BiBaO(AsO₄) (No. 2), (100) surface plane; ML-r2SCAN+U; ionization energy 5.8 eV